Estimates for ideal, clean interfaces

ML-r²SCAN+rVV10 run on P213 PdGa(100) on Pca21 HfO2(100) (remark: this method failed a lab check: work of separation) finished: W_sep = 1.2 J m⁻²
ML-r²SCAN+rVV10 run on Sc3InN(111) [Pm-3m]/hafnium diboride (0001) [P6/mmm] finished: W_sep = 5.6 J m⁻²
ML-r²SCAN+rVV10 run on FeAl3Si2(001) [Pbcn]/SmRh(111) [Pm-3m] finished: W_sep = 3.8 J m⁻²
ML-r²SCAN+rVV10 run on Pm-3n Mo3Si(110) on Fm-3m Au(111) finished: W_sep = 3.5 J m⁻²